Rb2KMnO4 (P2_1/m), (010) surface by ML-r²SCAN+U -> estimated surface bandgap E_g 1.9 eV